Provenance: each value below was estimated by a machine-learned model emulating the named method, and none was calculated or measured. Some random noise has been added.

Using ML-r2SCAN, we find that the dopant segregation energy (best interface site relative to the semiconductor interior, negative if the interface is preferred) for Fe at an interstitial site at the Si(001) face beneath a layer of amorphous Sc0.8Y0.2O1.5 (remark: an idealized interface; a learned potential made the glass) is -0.41 eV.
At the ML-r2SCAN level, the energy of segregation (dopant at the optimal interface site minus dopant in the semiconductor) for the In_Si substitutional defect placed at the V3Ge (relaxed from COD 1538974)-on-Si(001) interface (remark: an idealized interface) is -1.2 eV.
ML-r2SCAN puts the interfacial dopant segregation energy for the Ti2In5/Si(111) interface with Bi occupying one Si site (remark: an idealized interface) at -1.6 eV.
For an interstitial Ti atom at an interface site in the WGe2/Si(110) stack (remark: an idealized interface), the minimum segregation energy (interface minus semiconductor interior, at the most favourable site) at the ML-r2SCAN level of theory is -1.2 eV.
Going by ML-r2SCAN, the interfacial segregation energy (energy at the preferred interface site, taking the semiconductor interior as zero) for the H_i defect at the buried interface of NiGe-covered Si(111) (remark: an idealized interface) should be -0.5 eV.
Using ML-r2SCAN, we find that the dopant segregation energy for N on the Ge sublattice in the interfacial region of Ti/Ge(110) (remark: an idealized interface) is about -3.8 eV.
ML-r2SCAN predicts the segregation energy (energy change on moving the dopant from inside the semiconductor to its most stable interface site) for the amorphous Si0.9Ge0.1O2/Si(001) heterointerface hosting a single Cr interstitial (remark: an idealized interface; a learned potential made the glass) to be -0.4 eV.
With exchange and correlation described by ML-r2SCAN, the interface segregation energy for one Al atom in place of a host Si atom placed at the Mo2C (ζ-Fe2N type)-on-Si(110) interface (remark: an idealized interface) is -1.3 eV.
The ML-r2SCAN prediction for the best-site segregation energy (interface minus semiconductor interior) of substitutional As at the buried interface of amorphous Ti0.8B0.2O1.63N0.18-covered SiGe(001) (remark: an idealized interface; a learned potential made the glass) is about -0.43 eV.
The ML-r2SCAN functional places the dopant segregation energy (best interface site relative to the semiconductor interior, negative if the interface is preferred) for Sb on a host lattice site at an interface site in the RhGa (relaxed from COD 1540930)/Si(111) stack (remark: an idealized interface) at -1.23 eV.
The predicted segregation energy (negative when the best interface site is more stable than a site inside the semiconductor) for one In atom in place of a host Ge atom in the interfacial region of Ni2Si (Co2Si type)/Ge(111) (remark: an idealized interface), using ML-r2SCAN, is -1.2 eV.
For a system consisting of a single Be atom replacing Si at the interface of HfW2 (relaxed from COD 1538989) on Si(110) (remark: an idealized interface), the ML-r2SCAN segregation energy per atom (most stable interface position minus a position inside the semiconductor) is -2.1 eV.
This section concerns As on a host lattice site at the interface that Si(111) forms with Er5Si3 (Mn5Si3 type) (remark: an idealized interface), whose best-site segregation energy in ML-r2SCAN is about -1.44 eV.
Applied to PdSi on Si(110) with the Sn_Si substitutional defect at the interface (remark: an idealized interface), ML-r2SCAN gives the bulk-to-interface segregation energy as -0.48 eV.
Next is Be substituting for Si at the buried interface of Nb2Se-covered Si(001) (remark: an idealized interface), where ML-r2SCAN puts the segregation energy (dopant energy at the best interface site minus that inside the semiconductor) at -1.8 eV.
What does ML-r2SCAN give for the best-site segregation energy (interface minus semiconductor interior) of interstitial Cu located at the Si(110)/YGe boundary (remark: an idealized interface)? -1.7 eV.
The ML-r2SCAN result for the best-site segregation energy of a single Mg atom replacing Si at the Si(001) face beneath a layer of ZrVSi (remark: an idealized interface) is about -1.8 eV.
